Estimates for ideal, clean interfaces

cubic Li₂S (110) covered by monoclinic HfS₃ (001)
functional: surrogate r2SCAN+rVV10
interfacial work of separation: 0.27 J/m^2

cubic Li₂Te (111) covered by monoclinic Cu₂SiS₃ (010)
functional: surrogate r2SCAN+rVV10
interfacial work of separation: 0.35 J/m^2

Fm-3m ZrN(100) on Im-3m K(100)
functional: surrogate r2SCAN+rVV10
interfacial work of separation: 0.46 J/m^2

cubic Cu₃VS₄ (100) covered by cubic C (100)
functional: surrogate r2SCAN+rVV10
interfacial work of separation: 1.53 J/m^2

orthorhombic TaVO₅ (100) covered by tetragonal HfH₂ (101)
functional: surrogate r2SCAN+rVV10
remark: this method failed a lab check: work of separation
interfacial work of separation: 1.41 J/m^2

rhombohedral BiAlO₃ (112̄0) covered by monoclinic Cu₂SnS₃ (010)
functional: surrogate r2SCAN+rVV10
interfacial work of separation: 1.34 J/m^2

CsCl-type TbMg (100) covered by cubic ScSe (100)
functional: surrogate r2SCAN+rVV10
interfacial work of separation: 2.01 J/m^2

Fm-3m NaI(110) on Pm-3m PbTiO3(110)
functional: surrogate r2SCAN+rVV10
interfacial work of separation: 0.49 J/m^2